| Crystal | Theory | Unrelaxed work of separation [J/m²] |
|---|---|---|
| ML arsenene/Os(0001) interface | ML-r²SCAN+rVV10 | 1.97 |
| monolayer ZrSe2 on VN(100) | ML-r²SCAN+rVV10 | 0.73 |
| ML PbI<sub>2</sub>/Ir(100) interface | ML-r²SCAN+rVV10 | 1.65 |
| ML Sb<sub>2</sub>Te<sub>3</sub>/Td-MoTe<sub>2</sub> interface | ML-r²SCAN+rVV10 | 0.27 |
| ML α-In<sub>2</sub>Se<sub>3</sub> (tetrahedral In down)/NiTe<sub>2</sub> interface | ML-r²SCAN+rVV10 | 0.27 |
| monolayer PdSe2 on Al(111) | ML-r²SCAN+rVV10 | 2.28 |
| monolayer GaSe on ZrN(100) | ML-r²SCAN+rVV10 | 1.21 |
| monolayer PbI2 on Fe(110) | ML-r²SCAN+rVV10 | 1.32 |
| ML PtSe<sub>2</sub>/ZrSiS interface | ML-r²SCAN+rVV10 | 0.30 |
| monolayer arsenene on IrO2(110) | ML-r²SCAN+rVV10 | 2.10 |
| ML WSi<sub>2</sub>N<sub>4</sub>/ZrSiSe interface | ML-r²SCAN+rVV10 | 0.31 |
| ML SnSe/Pb(100) interface | ML-r²SCAN+rVV10 | 0.48 |
| ML PtS<sub>2</sub>/Ag(100) interface | ML-r²SCAN+rVV10 | 0.91 |
| ML GeSe/Cd(10-10) interface | ML-r²SCAN+rVV10 | 0.55 |
| monolayer ZrS3 on TiN(100) | ML-r²SCAN+rVV10 | 1.31 |
| ML MoSi<sub>2</sub>N<sub>4</sub>/Sn(100) interface | ML-r²SCAN+rVV10 | 0.32 |
| ML PdSe<sub>2</sub>/PdBi<sub>2</sub> interface | ML-r²SCAN+rVV10 | 0.44 |
| ML PdSe<sub>2</sub>/Au(100) interface | ML-r²SCAN+rVV10 | 0.96 |
| monolayer WS2 on Ag(110) | ML-r²SCAN+rVV10 | 0.70 |
| ML phosphorene/Ga(010) interface | ML-r²SCAN+rVV10 | 1.14 |
| ML HfS<sub>2</sub>/HfN(100) interface | ML-r²SCAN+rVV10 | 1.98 |
| ML InSe/CoSi<sub>2</sub>(111) interface | ML-r²SCAN+rVV10 | 0.32 |
| monolayer α-In2Se3 (tetrahedral In down) on Ag(111) | ML-r²SCAN+rVV10 | 0.55 |
| ML MoSe<sub>2</sub>/Cr(100) interface | ML-r²SCAN+rVV10 | 2.11 |
| ML GaTe/Ta<sub>2</sub>Se interface | ML-r²SCAN+rVV10 | 0.27 |
| ML GeSe/Hf(10-10) interface | ML-r²SCAN+rVV10 | 4.85 |
| ML GaS/Pd(100) interface | ML-r²SCAN+rVV10 | 1.33 |
| ML PbI<sub>2</sub>/Cu(110) interface | ML-r²SCAN+rVV10 | 0.52 |
| monolayer TiS3 on ZrN(100) | ML-r²SCAN+rVV10 | 2.78 |
| ML HfS<sub>2</sub>/Mo(100) interface | ML-r²SCAN+rVV10 | 2.70 |
| ML WSSe (S side down)/Ir(100) interface | ML-r²SCAN+rVV10 | 1.65 |
| ML ZrNCl/Ti(11-20) interface | ML-r²SCAN+rVV10 | 1.60 |